According to ML-r2SCAN, Se-doped Cu at 700 K has a free energy of segregation to grain boundaries of -0.80 eV.
At the ML-r2SCAN level, intermetallic NbAl₅Zn₄ [#123] shows a bulk modulus of 106 GPa.
At the ML-r2SCAN level, SiGe30Pt2C32 [Pbam] shows a bulk modulus of 189 GPa.
At the ML-r2SCAN+rVV10 with HSE06 band edges level, Li_Hg in Hg₂BeTe₃ (mercury beryllium telluride) [#36] (remark: further charges may be stable) shows a transition level above valence band (0/-1) of 0.00 eV.
According to ML-r2SCAN+rVV10, Cs2PdSe2 [Immm] (remark: without LO-TO splitting) has a highest zone-center phonon frequency of 224 cm-1.
According to ML-r2SCAN, La₂Hf₃TaMo₅C₁₀ [#123] has an estimated band gap of 0.00 eV.
According to ML-r2SCAN, K₂O₂ (potassium oxide) [#151] has a hole mass of 10.1 m_e.
According to ML-r2SCAN, from the Fermi surface, TaSb [P-6m2] has a mean plasma frequency of 1.77 eV.
According to ML-r2SCAN, a (010) slab of Mg₃InN₃ (magnesium indium nitride) [#46] has a surface energy of 1.29 J/m2.
At the ML-r2SCAN level, a RhSn contact to InAlP₂(110) shows an interface energy of 0.74 J/m².
According to ML-r2SCAN+rVV10, LiSi₂As₃ [#9] has a hole mass of 0.43 m_e.
At the ML-r2SCAN+rVV10 with HSE06 band edges level, the V(100)/ML MoSe₂ contact (remark: this method failed a lab check) shows an electron barrier of 0.97 eV.
At the ML-r2SCAN level, K3Fe2F9 [P63/mmc] shows an estimated band gap of 2.87 eV.
According to ML-G0W0 with spin-orbit coupling, KCuHfSe₃ (potassium copper hafnium selenide) [#63] has an estimated band gap of 1.18 eV.
According to ML-r2SCAN+rVV10, a-Al₀.₅₉Sr₀.₄₁O₀.₆₂₁N₀.₄₅ (remark: a learned potential made the glass) has a density of 3.78 g/cm³.
According to ML-r2SCAN, a (111) slab of SrNb₂Ge₂ (strontium niobium germanide) [#70] has a work function of 3.06 eV.
According to ML-r2SCAN, the (40-1) surface of Ta2Nb5W5 [C2/m] has a work function of 4.60 eV.
At the ML-r2SCAN+rVV10 level, monolayer GeSe on AuIn2(111) shows a unrelaxed work of separation of 0.65 J/m².
At the ML-r2SCAN+rVV10 level, a (041) slab of CaAu₂Te₂ (calcium gold telluride) [#63] shows a work function of 4.73 eV.
According to ML-r2SCAN+rVV10 with HSE06 band edges, Fd-3m ZnAl2S4(110) on Fm-3m CaF2(110) has a valence offset (film less substrate) of 3.35 eV.
According to an ML model of a dielectric-dependent hybrid with spin–orbit coupling, Sr0.5Ca0.5SnO3/Ba0.5Pb0.5SnO3 on SrSnO3(001) (remark: this method failed a lab check) has an electron barrier from the first layer into the second of -0.66 eV.
According to ML-RPBE, a (111) slab of intermetallic Re₃FeCo₄ [#38] has an adsorption energy of N by RPBE of -1.16 eV.
At the ML-r2SCAN level, Be₃In₂Te₄ (beryllium indium telluride) [#119] shows a formation energy of -0.32 eV/atom.
According to ML-r2SCAN, Nd2Zn6Sn3 [P-62m] (remark: 4f levels left out) has an estimated band gap of 0.00 eV.
At the ML-HSE06 level, a (0001) slab of RbMg₂AlV₂N₆ [#146] (from the bulk band edges) shows an ionization energy of 2.84 eV.
According to ML-r2SCAN, a (101) slab of Cd₂InBS₄ [#82] has a surface energy of 0.23 J/m2.
According to ML-r2SCAN, intermetallic LaNi₃In₆ [#59] has an estimated band gap of 0.00 eV.
According to ML-HSE06, a (101) slab of Ca(NH₃)₂(SiH₄)₂ [#3] (from the bulk band edges) has an ionization energy of 6.47 eV.
At the ML-r2SCAN+U level, PuZrF7 [P21] shows an estimated band gap of 1.76 eV.
According to ML-r2SCAN with HSE06 band edges, a PdH contact to AlSb(001) (remark: this method failed a lab check) has an electron barrier of 0.95 eV.
At the ML-PBEsol with spin–orbit coupling level, intermetallic LuSr [#221] shows a phonon-limited resistivity at 300 K of 53 μΩ cm.
According to ML-r2SCAN+rVV10 with HSE06 band edges, the orthorhombic FeSe₂(101)/cubic C(110) heterojunction has a valence offset (film less substrate) of 0.68 eV.